Formula; Space group; System; Functional; Remark; Result
RuPdZn4Ge2; R-3m; -; ML-DFT (r2SCAN); -; states at Fermi level with spin-orbit coupling 0.26 per eV per atom
SrZnO2; Pna21, orthorhombic; I-on-O substitution (IO); ML-hybrid DFT (HSE06); further charges may be stable; transition level below conduction band (+1/0) 0.1 eV
ScCuAg2; R-3; -; ML-DFT (r2SCAN); probably metallic, and in good metals electrons carry most of the heat; minimum lattice thermal conductivity 0.69 W/(m K)
ZrB12 (100) (Fm-3m) deposited on Ca4Bi2O (001) (I4/mmm); -; -; ML-r2SCAN+rVV10; -; shortest distance across 2.5 Å